Calculated results with some random noise added

polar orthorhombic HfO2, complex of a H atom at an interstitial site and a H interstitial by approximate HSE06 → binding energy (positive if they attract) (H_i(-1) + H_i(-1) → H_i–H_i(-2)) 0.1 eV